Machine-learned estimates follow: all values approximate what the named method would give, and none is a calculation or measurement. Some random noise has been added.

Result for the V_La defect and substitutional Cr on the La site on neighbouring sites in hexagonal La2O3, ML-HSE06 level, binding energy (energy released when two neutral defects form a neutral pair): 1.6 eV.
ML-HSE06 predicts the neutral-pair binding energy for the first-neighbour pair formed by a single Pt interstitial and the F-on-As substitution in zinc-blende BAs to be 3.83 eV.
As for an added Zr atom on top of the layer immediately neighbouring the Si-on-Te substitution in monolayer MoTe2, the pair binding energy (neutral charge states, negative if unbound) with ML-HSE06 comes out at 0.4 eV.
Within ML-HSE06, the neutral-pair binding energy for Fe occupying one Ge site directly beside the N_O substitutional defect in GeO2 (P3121) comes to about 1.9 eV.
Checked the ML-HSE06 defect-pair binding energy for the nearest-neighbour pair of the S_i defect and Ni substituting for Ga in GaN (P63mc) (remark: all defects neutral) and got about 3.4 eV.
The binding energy (separated minus paired, all defects neutral) that ML-HSE06 assigns to the F_Te substitutional defect and Hf substituting for Zn side by side in ZnTe is 1.1 eV.
For Cr at a site normally held by Cd with substitutional La on the Cd site as its nearest neighbour in CdTe, the pair stabilization energy (energy saved by combining two neutral defects into a neutral complex) expected from ML-HSE06 is 0.38 eV.
With the ML-HSE06 functional, the defect-pair binding energy for the nearest-neighbour pair of a single N atom replacing Sb and the Au-on-Ga substitution in GaSb (remark: all defects neutral) works out to 0.1 eV.
Note on the Cr interstitial directly beside Cr at an interstitial site in MgO: neutral-pair binding energy (positive when the pair is more stable than its separate neutral parts) with ML-HSE06 is 5.2 eV.
Method: ML-HSE06; property: binding energy (neutral pair relative to its separate neutral parts, positive if bound); structure: a single Ti interstitial as a nearest neighbour of one C atom in an interstitial position in GaAs; value: 2.88 eV.
We consider a pair of adjacent defects in diamond comprising an extra C atom between lattice sites and a single Ni interstitial (remark: all defects neutral), for which the ML-HSE06 defect-pair binding energy is about 4.8 eV.
Result for one Fe atom in an interstitial position trapped at a single Ga vacancy in crystalline InGaZnO4, with Ga and Zn ordered in rows, ML-HSE06 level, pairing energy (isolated neutral defects minus neutral pair, positive if bound): 7.37 eV.
The predicted pair binding energy (neutral charge states, negative if unbound) for interstitial Cl with one P atom in place of a host Sb atom as its nearest neighbour in GaSb (F-43m), using ML-HSE06, is 0.06 eV.
